Surrogate-model predictions

4H-SiC, complex of substitutional Bi on the Si site and a Si-site vacancy (Bi(Si)–V(Si)); ML-predicted HSE (remark: shallow levels aren't counted); (−2/−3) charge transition level above the VBM 2.64 eV
diamond cubic Si (Fd-3m), complex of a substitutional Ge impurity and a substitutional Pt impurity (Ge(Si)–Pt(Si)); ML-predicted HSE (remark: shallow levels aren't counted); (+1/0) charge transition level above the VBM 0.34 eV